Estimates, from a fitted model

For each compound: ML-estimated melting point T_m [K]; ML-estimated atomic volume [Å³]; ML-estimated bulk modulus [GPa]; ML-estimated coefficient of thermal expansion [10⁻⁶/K]
HfCo1.8C0.2 = 1860, 13.3, 195, 9.2
Ti4Bi2S11 = 1258, 21, 45.2, 15.2
RuInI3Br3 = 589, 34, 12.5, 25.3
Nb3.13Al0.87 = 2032, 17.5, 178, 8.2
HfTi2 = 1864, 19.3, 103, 7.3
Cu2Y5 = 1095, 27, 49.2, 13.6
indium thioiodide = 939, 32, 18.8, 20.1
caesium calcium iodide = 925, 45, 13.1, 36.2
Au3Ca = 1420, 19.4, 98, 17.1
K3MnF7 = 890, 15.6, 32.1, 27.8
FeLaLi2Rb3Br10 = 760, 31, 18.1, 30.2
Ti4GaCuS8 = 1568, 18.1, 96, 11.8
HfSbIr = 2255, 20, 170, 6.9
ScRh2 = 1933, 16.0, 180, 9.8
hexagonal Ba5Y [P6/mmm, No. 191] = 972, 57, 11.2, 19.6
CdMgSiS4 = 1325, 22, 49.8, 8.0